Neither calculated nor measured, every value below is a machine-learned model's estimate of what the named method would find. Some random noise has been added.

For the Pb(111)/Hf-ended HfB2(0001) (aluminium diboride structure) junction incorporating S at 13.1 atoms per nm² (remark: this method has passed no lab check, and failed one on pairs that react), the work of adhesion (energy per area to part the interface into relaxed surfaces, leaving the impurity where the energy is lower) expected from ML-predicted r2SCAN+rVV10 is about 1.0 J/m².
For the In(101)/VC(110) (rock salt structure) boundary decorated with H at a dose of 1.3e15 cm^-2 (remark: not checked against measurements), we find the ML-predicted r2SCAN work of separation to be 0.45 J/m².
Modelling WO3(010) (monoclinic tungsten trioxide structure) coated with Cu(111), with C at a coverage of 0.25 ML at the boundary (remark: not checked against measurements) with ML-predicted r2SCAN, one finds that the interfacial work of separation is 0.39 J/m².
In ML-predicted r2SCAN+rVV10, the work of separation (relaxed separated slabs minus the joined interface, per unit area, with the impurity on its preferred side) associated with a layer of TiAl(101) on a substrate of β-YF3-type YF3(010) with H at 0.88 monolayer coverage sandwiched between them (remark: this method failed a lab check: a work of adhesion's change between two substrates) is about 0.35 J/m².
The entry for the Au(111)/MoN-ended δ-MoN-type MoN(11-20) interface with Cl impurities at 1.2e15 cm⁻² (remark: not checked against measurements) records the ML-predicted r2SCAN work of separation (relaxed, with the impurity staying on whichever surface gives the lower energy) as about 0.79 J/m².
For a system consisting of the Cr(110)/rock salt-type VC(110) stack with C at an areal density of 11.0 nm^-2 between the layers (remark: not checked against measurements), the ML-predicted r2SCAN work of separation is about 3.9 J/m².
If ML-predicted r2SCAN+rVV10 is used for TiN(001) on CuAl2-type Ni2B(101) with 5.0e14 atoms/cm² of O where the two meet (remark: this method has passed no lab check, and failed one on pairs that react), the resulting interfacial work of separation is 1.77 J/m².
Entry for the TiN(001)/Hf-ended SrHfO3(101) (orthorhombic perovskite structure) junction incorporating an amount of N equivalent to 0.44 ML (remark: this method failed a lab check: a work of adhesion's change between two substrates): ML-predicted r2SCAN+rVV10 work of separation after relaxation = 0.4 J/m².
The relaxed separation work (lower of the values for leaving the impurity on the film or on the substrate) that ML-predicted r2SCAN+rVV10 assigns to a film of W(110) on rock salt-type MgO(001) with Cl at a dose of 1.4e15 cm^-2 at the interface (remark: this method failed a lab check: a work of adhesion's change between two substrates) is 0.9 J/m².
For the Au(111)/Mo-ended MoB2(0001) (rhombohedral MoB2 structure) interface with H at a coverage of 3/4 ML (remark: this method has passed no lab check, and failed one on pairs that react), the ML-predicted r2SCAN+rVV10 work of separation after relaxation is 2.4 J/m2.
Method: ML-predicted r2SCAN; property: work of separation after relaxation; structure: an interface holding a sheet density of 1.0e15 F atoms per cm² between Tl(0001) and Fe2P-type Pd2Si(0001) (remark: not checked against measurements); value: 0.59 J/m².
According to ML-predicted r2SCAN, the interfacial work of separation (both surfaces relaxed, impurity retained by the one that binds it more strongly) for a film of Sn(100) on wurtzite-type GaN(10-10) with S at a dose of 4.3e14 cm^-2 at the interface (remark: not checked against measurements) equals about 1.3 J/m².
The table lists the ML-predicted r2SCAN+rVV10 impurity-modified work of separation for the Bi(0001)/Ga2O3(100) (β-gallia structure) interface after the addition of Cl at an areal density of 14.2 nm^-2 (remark: this method failed a lab check: a work of adhesion's change between two substrates) as about 0.3 J/m2.
